Approximate values: calculated results with some random noise added.

The approximate HSE06 prediction for the migration energy for two-dimensional diffusion in the (0 1 0) plane of antimony interstitial migration in orthorhombic yttrium fluoride (q = -1) (remark: The r2SCAN search in 64 sites also met a path whose top is at only about 0.5 eV; The lowest form's or the saddle's largest moves, in the smaller cell and then in HSE06, add up to over 0.8 Å, so HSE06's value is less sure) is 0.44 eV.
Within the approximate HSE06 approximation, the E_mig along [0 1 0] for helium interstitial migration in ordered crystalline IGZO (q = 0) takes the value about 1.5 eV.
For the ΔEm for 3D migration of aluminum interstitial migration in fluorite-type calcium fluoride (q = +1), approximate HSE06 yields 0.46 eV.
Entry for the gallium–vacancy pair moving on the titanium sublattice in rock-salt titanium carbide (remark: The search reached its limit of time before it had tried every likely hop, so a lower path is likelier than usual; In r2SCAN the search met a form with two or more host atoms on other elements' sites, 3.9 eV under the path's top; The C atoms round a vacancy of Ti can bond to each other in many ways, of which a search meets only some): approximate r²SCAN ΔEm for 3D migration = about 6.4 eV.
Entry for ruthenium interstitial migration in zinc-blende gallium arsenide (q = 0, unpaired electrons: 2) (remark: The search reached its limit of time before it had tried every likely hop, so a lower path is likelier than usual): approximate r²SCAN ΔEm for 3D migration = 0.93 eV.
In the case of vanadium migration by the interstitial mechanism in SnO (P4/nmm, tetragonal, charge +3) (remark: The search reached its limit of time before it had tried every likely hop, so a lower path is likelier than usual; r2SCAN's barrier changed by +0.93 eV from the smaller supercell to the larger, so it may not be converged in the cell's size; The lowest form's or the saddle's largest moves, in the smaller cell and then in HSE06, add up to over 0.8 Å, so HSE06's value is less sure), the migration energy for two-dimensional diffusion in the (0 0 1) plane from approximate HSE06 is 1.00 eV.
Question: For chlorine interstitial migration in rutile germanium dioxide (q = +1), what is the E_mig along [0 0 1] in approximate HSE06? Answer: 0.90 eV.
The value we adopt for the approximate r²SCAN ΔEm for 3D migration of chlorine interstitial migration in zinc-blende ZnSe (q = +1) is about 0.8 eV.
Next is cobalt interstitial migration in fluorite-type calcium fluoride (q = +2, unpaired electrons: 3) (remark: By the program's test, r2SCAN's top is a crossing of two electronic states, and not a smooth saddle), where approximate r²SCAN puts the ΔEm for 3D migration at 2.09 eV.
With exchange and correlation described by approximate r²SCAN, the E_mig along [0 0 1] for the carbon–vacancy pair moving on the oxygen sublattice in polar orthorhombic hafnium oxide (q = -2) is 2.91 eV.
With approximate r²SCAN, the migration energy for two-dimensional diffusion in the (0 0 1) plane for tantalum interstitial migration in wurtzite gallium nitride (q = +2, unpaired electrons: 1) is 1.0 eV.
Density functional theory with approximate r²SCAN puts the ΔEm for 3D migration for bromine interstitial migration in bixbyite indium oxide (q = -1) (remark: In r2SCAN a form with the displaced host atom further from the guest, or the host further rearranged, lies up to 0.3 eV below the lowest compact form) at about 1.8 eV.
Evaluating the migration energy for two-dimensional diffusion in the (0 0 1) plane for iron interstitial migration in ordered zinc-blende In0.5Ga0.5As (q = +2, unpaired electrons: 4) (remark: The search reached its limit of time before it had tried every likely hop, so a lower path is likelier than usual) with approximate r²SCAN gives 1.08 eV.
The approximate r²SCAN number for the ΔEm for 3D migration of the nitrogen–vacancy pair moving on the sulfur sublattice in zinc-blende ZnS (q = +1) is 2.92 eV.
Approximate HSE06 predicts the ΔEm for 3D migration for boron interstitial migration in zinc-blende ZnTe (q = +1) to be about 0.95 eV.
For Co migration by the interstitial mechanism in HfZrO4 (Pc, ordered ferroelectric, charge 0, unpaired electrons: 1), the approximate r²SCAN E_mig along [1 0 0] is about 1.20 eV.
What does approximate HSE06 give for the ΔEm for 3D migration of La migration by the interstitial mechanism in SiGe (F-43m, ordered zinc-blende, charge +3) (remark: In r2SCAN, at the highest saddle, a mostly empty level lies below the host's valence edge, so the defect may not quite hold this charge there; At the highest saddle the closed shell isn't the lowest electronic state)? about 0.7 eV.
Estimated ΔEm for 3D migration for zinc interstitial migration in diamond-cubic germanium (q = 0) (remark: At the lowest form or the saddle a carrier is only weakly bound, and spreads over much of the supercell) (approximate r²SCAN): about 0.58 eV.
